Q: What does ML-r2SCAN with HSE06 band edges give for Sn on Sb's site in Hf2Pd2AlSb in I-42d (in the growth that favours it most) (remark: further charges may be stable)?
A: The defect formation energy at mid-gap is 0.39 eV.